Surrogate-model predictions

{"formula": "Pd(111) coating on Sr-terminated orthorhombic perovskite-structured SrHfO₃(010)", "xc": "surrogate r²SCAN+rVV10", "remark": "this method failed a lab check: a work of adhesion's change between two substrates", "separation work [J/m^2]": 1.18}
{"formula": "ErAs(100) on Cd(101̄0)", "xc": "surrogate r²SCAN+rVV10", "ideal work of separation (W_sep) [J/m^2]": 1.04}
{"formula": "V₃B₂(201) on Sr₂NBr(101̄4)", "xc": "surrogate r²SCAN+rVV10", "remark": "this method failed a lab check: work of separation", "ideal work of separation (W_sep) [J/m^2]": 1.43}
{"formula": "Hf₂Ge(211) on LaS(100)", "xc": "surrogate r²SCAN+rVV10", "ideal work of separation (W_sep) [J/m^2]": 1.54}